Values estimated by a neural network for materials that may not exist (not first-principles results):

| formula | functional | remark | threshold shift [V] |
|---|---|---|---|
| a-SiO₂/a-HfO₂ interface with Sr–Al oxide interlayer (cation ratio 75:25) | ML-DFT (r2SCAN) | a learned potential made the glass; this method failed a lab check; the HfO2 is largely crystalline | -0.889 |
| a-SiO₂/a-HfO₂ interface with Nb–Yb oxide interlayer (cation ratio 75:25) | ML-DFT (r2SCAN) | a learned potential made the glass; this method failed a lab check; the HfO2 is largely crystalline | -0.125 |
| stack with W oxide between amorphous SiO₂ and amorphous HfO₂ at a coverage of 3.6×10¹⁴ cations/cm² | ML-DFT (r2SCAN) | a learned potential made the glass; this method failed a lab check; the HfO2 is largely crystalline | -0.222 |
| amorphous SiO2/HfO2 with an oxide layer of 75% Ho and 25% Rb | ML-DFT (r2SCAN) | a learned potential made the glass; this method failed a lab check; the HfO2 is largely crystalline | -0.762 |
| a-SiO₂/a-HfO₂ interface with Lu–Be oxide interlayer (cation ratio 75:25) | ML-DFT (r2SCAN) | a learned potential made the glass; this method failed a lab check; the HfO2 is largely crystalline | -0.202 |
| a-SiO₂/a-HfO₂ interface with Dy–Eu oxide interlayer (cation ratio 75:25) | ML-DFT (r2SCAN) | a learned potential made the glass; this method failed a lab check; the HfO2 is largely crystalline | -0.406 |
| a-SiO₂/a-HfO₂ interface with Ac–B oxide interlayer (cation ratio 75:25) | ML-DFT (r2SCAN) | a learned potential made the glass; this method failed a lab check; the HfO2 is largely crystalline | -0.541 |
| a-SiO₂/a-HfO₂ interface with Lu–Mg oxide interlayer (cation ratio 75:25) | ML-DFT (r2SCAN) | a learned potential made the glass; this method failed a lab check; the HfO2 is largely crystalline | -0.264 |
| a-SiO₂/a-HfO₂ interface with Y–Dy oxide interlayer (cation ratio 75:25) | ML-DFT (r2SCAN) | a learned potential made the glass; this method failed a lab check; the HfO2 is largely crystalline | -0.390 |
| a-SiO₂/a-HfO₂ interface with Y–Ga oxide interlayer (cation ratio 75:25) | ML-DFT (r2SCAN) | a learned potential made the glass; this method failed a lab check; the HfO2 is largely crystalline | -0.295 |
| a-SiO₂/a-HfO₂ interface with V–B oxide interlayer (cation ratio 75:25) | ML-DFT (r2SCAN) | a learned potential made the glass; this method failed a lab check; the HfO2 is largely crystalline | -0.206 |